Machine-learning estimates, not calculations

{"formula": "CdTe", "sg": "F-43m", "case": "W migration by the interstitial mechanism, zinc-blende, charge +3", "xc": "ML-estimated r2SCAN", "long-range migration barrier [eV]": 1.25}